compound  theory  interfacial energy [J m⁻²]
Ti5Sn3 on GaAs(110)  ML-r2SCAN meta-GGA  -0.02
VSn2 on H-terminated diamond(111)  ML-r2SCAN meta-GGA  -0.25
AlSb(110) contacted by ZrCu5  ML-r2SCAN meta-GGA  0.61
Sc on c-BN(001)  ML-r2SCAN meta-GGA  0.18